A machine-learned model estimated all of the following values to approximate the stated functional; they are not calculations or measurements. Some random noise has been added.

For a vanadium interstitial defect paired with a C interstitial defect in GaP, the pair binding energy (neutral defects, positive if bound) expected from ML-estimated DFT-HSE06 is 3.2 eV.
This section concerns a F–Ag defect pair (F_{O}–Ag_{i}) in bromellite (BeO), whose Eb (> 0 is attractive) for neutral pair from neutral constituents in ML-estimated DFT-HSE06 is 1.3 eV.
Based on ML-estimated DFT-HSE06, the Eb for neutral pair from neutral constituents (energy cost of separating the pair) for the Si-Hf pair (SiO–HfIn) in IGZO (InGaZnO4) (P2/m, ordered alloy phase) is estimated at 0.5 eV.
Using ML-estimated DFT-HSE06, we find that the binding energy (positive if they attract) (between neutral defects) for Sb on N's site next to interstitial Fe in wurtzite AlN (P63mc) is 0.8 eV.
ML-estimated DFT-HSE06 binding energy (positive if they attract) (between neutral defects) for phosphorus substituting for titanium adjacent to platinum substituting for titanium in rutile titania (P4_2/mnm, tetragonal): 2.96 eV.
[ML-estimated DFT-HSE06] The binding energy (positive if they attract) (between neutral defects) for interstitial vanadium adjacent to interstitial vanadium in zinc-blende silicon carbide is 2.4 eV.
Here the binding energy (positive if they attract) (between neutral defects) for a silver interstitial defect adjacent to a vanadium substitutional in cubic diamond (C) is given by ML-estimated DFT-HSE06 as 5.6 eV.
ML-estimated DFT-HSE06 predicts the binding energy (positive if they attract) (between neutral defects) for Se on the O site paired with Nb in an interstitial position in ceria (CeO₂) (Fm3̄m) to be about 0.0 eV.
The value we adopt for the ML-estimated DFT-HSE06 defect-defect binding energy of a single carbon atom replacing S paired with the Br_S substitutional defect at nearest-neighbour distance in monolayer MoS<sub>2</sub> (remark: all defects neutral) is about 2.50 eV.
What does ML-estimated DFT-HSE06 give for the binding energy (neutral defects, energy cost of separating the pair) of the carbon–beryllium complex (C(O)–Be(Hf)) in o-hafnium oxide (Pca21)? about 2.9 eV.
In the case of the (Ge_{Si}–Au_{i}) defect complex in sinoite (Si2N2O), the binding energy (positive if they attract) (between neutral defects) from ML-estimated DFT-HSE06 is 0.5 eV.
With the ML-estimated DFT-HSE06 functional, the association energy (energy released on pairing) for neutral defects for an As–Zr defect pair (As_Al–Zr_i) in rhombohedral LaAlO3 works out to about 5.38 eV.
Based on ML-estimated DFT-HSE06, the binding energy (neutral pair from neutral constituents, energy released on pairing) for S on O's site next to Si on O's site in β-Ga2O3 (C2/m) is estimated at about -1.6 eV.
For Bi on O's site next to C on O's site in wurtzite ZnO (P63mc), we find the ML-estimated DFT-HSE06 binding energy Eb (> 0 is attractive) for neutral pair from neutral constituents to be about 1.7 eV.
